# Machine-learning estimates for materials that may not exist

- Sc3Co2In (P4/mmm): ML-r²SCAN formation energy per atom -0.4 eV atom⁻¹
- orthorhombic O5Pt2Ga3Zn3Sn2 (Imm2, No. 44): ML-HSEsol formation energy per atom -1.2 eV atom⁻¹